Estimates for ideal, clean interfaces

compound	functional	remark	ideal work of separation [J/m2]
P63/mmc MoSe2(0001) on R-3m NaYS2(0001)	ML-estimated r²SCAN+rVV10	-	0.28
I4/mmm MoSi2(001) on I4/mmm WSi2(110)	ML-estimated r²SCAN+rVV10	-	3.34
P63/mmc Sr(0001) on C2/m SrBi2O4(100)	ML-estimated r²SCAN+rVV10	this method failed a lab check: work of separation	0.49
PdCoO2 (0001) on InP (111)A	ML-estimated r²SCAN+rVV10	this method failed a lab check: work of separation	3.32
LiTl (100) on ThN (111)	ML-estimated r²SCAN+rVV10	-	1.93
monoclinic MoO2 (10-1) on ZrCoBi (110)	ML-estimated r²SCAN+rVV10	this method failed a lab check: work of separation	2.05
BaNb4O6 (001) on Ba4Sb2O (001)	ML-estimated r²SCAN+rVV10	this method failed a lab check: work of separation	0.92
SrTl (111) on GdScO3 (110)	ML-estimated r²SCAN+rVV10	this method failed a lab check: work of separation	1.34